A fitted model's guesses for real and hypothetical materials

crystal	space group	theory	square of the largest thickness-shear coupling factor k [%]
Li2BaSiS4	Pmn21	ML-DFT-r2SCAN	3.4